These calculated values have been blurred a little, so none is exact

The Ga_Al-V_Al complex in corundum (Al2O3) was studied in approximate HSE06 (remark: Ga_Al–v_Al(+2) can rearrange into a lower defect; Ga_Al–v_Al(+1) can rearrange into a lower defect; Ga_Al–v_Al can rearrange into a lower defect), where its +2/+1 level relative to the VBM equals 0.37 eV.